Surrogate-model predictions

- bixbyite Y2O3, Cd on Y's site next to La on Y's site: ML-estimated HSE06 (remark: shallow levels aren't counted) location of ε(+1/0) above the valence band edge 0.82 eV
- InGaZnO4 (P2/m), Ga substituting for In paired with the V_In defect at nearest-neighbour distance, an ordered alloy: estimated HSE06 binding energy with pair and constituents neutral 0.24 eV
- GaAs (F-43m), Pd on interstitial sites in charge state 0, zinc-blende: ML-estimated r2SCAN hopping barrier for long-range diffusion 0.3 eV
- bixbyite In2O3 (Ia-3), Ca on In's site next to interstitial vanadium (V, which isn't a vacancy): estimated HSE Eb for (Ca_In-vanadium_i)^{•} from Ca_In′ + vanadium_i^{••} (positive means attraction) 1.19 eV
- monoclinic HfO2, complex of lanthanum replacing a hafnium atom and a Mn_i interstitial: surrogate HSE06 (remark: shallow levels aren't counted) -1/-2 level, VBM-referenced 4.65 eV
- zinc-blende InP, Na_In bound to a nearest-neighbour In vacancy, q = -5: ML-estimated r2SCAN migration barrier 1.72 eV
- sapphire (Al2O3), Fe-on-Al substitution as a nearest neighbour of Ge substituting for Al: ML-predicted HSE06 (remark: shallow levels aren't counted) -3/-4 charge-state transition energy above the VBM 8.03 eV
- α-quartz SiO2, Ge_Si substitutional defect immediately neighbouring Ga on the O sublattice: ML-estimated HSE06 (remark: shallow levels aren't counted) energy of the +2/+1 transition above the valence band top 2.07 eV
- ZrO2, interstitially diffusing Ru in the +1 charge state, tetragonal: ML-estimated HSE06 migration barrier 2.26 eV
- beta-Ga2O3 (C2/m), Mo substituting for Ga paired with a H_i interstitial: estimated HSE06 binding energy (positive if they attract) (Mo_Ga(+1) + H_i(+1) → Mo_Ga–H_i(+2)) -0.32 eV
- ZnTe, vacancy-mediated B_Zn (V_Zn partner) [-1], zinc-blende: surrogate HSE06 migration barrier 1.92 eV
- α-quartz GeO2, Mg_Ge-Co_i pair: ML-predicted HSE06 E_B (neutral) 5.92 eV
- silicon, Al at a Si site next to a Sc atom occupying a Si site: estimated HSE06 binding energy associated with Al_Si(-1) + Sc_Si(+1) + h⁺ → Al_Si–Sc_Si(+1) 1.3 eV
- hexagonal La2O3 (P-3m1), C substituting for La immediately neighbouring one Lu atom in place of a host La atom: ML-estimated HSE06 binding energy of the neutral pair 0.36 eV
- zinc-blende SiGe (F-43m), Bi substituting for Si as a nearest neighbour of an interstitial Mn atom, an ordered alloy: ML-HSE06 (remark: shallow levels aren't counted) distance of the 0/-1 level below the conduction band 0.09 eV
- bixbyite Sc2O3, interstitial Se atom with charge +4: ML-predicted r2SCAN kinetic barrier to long-range diffusion 2.06 eV
- wurtzite GaN, nearest-neighbour pair of one Be atom in an interstitial position and the Cr_i defect: ML-estimated HSE06 (remark: shallow levels aren't counted) ε(+1/0) − E_V 3.12 eV
- wurtzite ZnO (P63mc), interstitial H paired with interstitial Zn: estimated HSE06 (remark: shallow levels aren't counted) charge transition level (+3/+1) below the conduction band minimum 0.32 eV
- wurtzite AlN, Cd on the Al site next to Li substituting for Al: surrogate HSE06 (remark: shallow levels aren't counted) transition level above valence band (-2/-3) 2.66 eV
- orthorhombic Si2N2O, F on O's site next to interstitial Cu: surrogate HSE06 (remark: shallow levels aren't counted) E(+2/0) − E_VBM 2.54 eV
- hafnon (HfSiO4), Al_Si-Co_i complex: ML-estimated HSE06 energy released by the reaction Al_Si(-1) + Co_i(-1) → Al_Si–Co_i(-2) -0.23 eV
- zinc-blende AlAs, As_Al substitution paired with F replacing an As atom: ML-HSE06 (remark: shallow levels aren't counted) thermodynamic -1/-2 level above the valence band 1.98 eV
- hexagonal BN, one Mn atom in an interstitial position with In occupying one B site as its nearest neighbour: surrogate HSE06 binding energy with the Fermi level at mid-gap 1.11 eV
- Y3Al5O12, C_O with a neighbouring V_O [-2], garnet: ML-predicted HSE06 migration barrier 3.65 eV
- germanium, complex of a Be atom at an interstitial site and a F_i interstitial: estimated HSE06 E_B (neutral) 1.09 eV
- diamond, C-site Cd with an adjacent C vacancy [0]: estimated r2SCAN activation energy for migration 9.71 eV
- GaP (F-43m), F(P) diffusing via V(P) with charge +3, zinc-blende: ML-r2SCAN diffusion barrier 2.41 eV
- wurtzite BeO (P63mc), Zr substituting for Be adjacent to a single Y atom replacing Be: surrogate HSE06 complex binding energy, Y_Be(-1) + Zr_Be(-2) → Y_Be–Zr_Be(-3) 1.64 eV
- HfZrO4 (Pc), Cd on Zr's site next to Sc on Hf's site, an ordered alloy: surrogate HSE06 charge-neutral pair binding energy 0.69 eV
- tetragonal SrTiO3, Te on O's site next to a vacancy of O: estimated HSE06 (remark: shallow levels aren't counted) transition level above valence band (+8/+6) 0.68 eV
- rutile SnO2, interstitial Ti atoms with charge +2: ML-estimated r2SCAN migration barrier 1.05 eV
- 4H-SiC, complex of a Ge atom occupying a C site and a Fe_i interstitial: ML-predicted HSE06 (remark: shallow levels aren't counted) ε(+2/+1) above the valence band maximum 0.62 eV